β-AlIn₀.₅Ga₀.₅O₃/β-Al₀.₅In₀.₂₅Ga₁.₂₅O₃ (substrate: β-Al₀.₅Ga₁.₅O₃(010))
functional: an ML model of a dielectric-dependent hybrid+SOC
remark: this method failed a lab check
conduction-band edge of β-Al₀.₅In₀.₂₅Ga₁.₂₅O₃ above that of β-AlIn₀.₅Ga₀.₅O₃: 0.23 eV

LaAl₀.₅Sc₀.₅O₃/NaNbO₃ (substrate: Sr₀.₅Ca₀.₅Zr₀.₂₅Ti₀.₇₅O₃(001))
functional: an ML model of a dielectric-dependent hybrid+SOC
remark: this method failed a lab check
conduction-band edge of NaNbO₃ above that of LaAl₀.₅Sc₀.₅O₃: -3.04 eV